1. Mg6PdSb2 (P-62m): ML-DFT (r2SCAN) Debye temperature 263 K
2. KC4O4 (I4/mcm): ML-DFT (r2SCAN) Debye temperature 290 K
3. GaRuNi2 (F-43m): ML-DFT (r2SCAN) Debye temperature 371 K
4. C8H16Sr2O14 (P-1): ML-r2SCAN+rVV10 Debye temperature 390 K
5. Al4Au3NbLa2 (P-4m2): ML-DFT (r2SCAN) Debye temperature 261 K
6. Rh4Co11La (R3m): ML-DFT (r2SCAN) Debye temperature 363 K
7. BaSn3Te4 (Cmmm): ML-r2SCAN+rVV10 Debye temperature 198 K
8. Po3Mn11 (Immm): ML-DFT (r2SCAN) Debye temperature 208 K
9. RhPd3Ca3Sr (P2): ML-DFT (r2SCAN) Debye temperature 228 K
10. GePb3O8 (P3_221): ML-DFT (r2SCAN) Debye temperature 236 K
11. SnPbSe2 (R-3m): ML-DFT (r2SCAN) Debye temperature 225 K
12. Pt2PdMg (P4/mmm): ML-DFT (r2SCAN) Debye temperature 285 K
13. In2ZnSc (P4/nmm): ML-DFT (r2SCAN) Debye temperature 297 K
14. Al4Pt3RhLa2 (P-4m2): ML-DFT (r2SCAN) Debye temperature 234 K
15. GaMg16Sc2 (R3m): ML-DFT (r2SCAN) Debye temperature 442 K
16. Zn2Au3La4 (C2/m): ML-DFT (r2SCAN) Debye temperature 149 K
17. Ca2MgZn4B3 (P-4m2): ML-DFT (r2SCAN) Debye temperature 449 K
18. FeTiAs2 (P-3m1): ML-DFT (r2SCAN) Debye temperature 421 K
19. Ge2VCo3 (R-3m): ML-DFT (r2SCAN) Debye temperature 470 K
20. Ni4Ca2GeP3 (P4mm): ML-DFT (r2SCAN) Debye temperature 480 K
21. PdRhSi (F-43m): ML-DFT (r2SCAN) Debye temperature 384 K
22. ZrSn3O6 (P2_1/m): ML-DFT (r2SCAN) Debye temperature 344 K
23. Nb3C (Pmmn): ML-DFT (r2SCAN) Debye temperature 456 K
24. VSc2PO8 (P-1): ML-DFT (r2SCAN) Debye temperature 618 K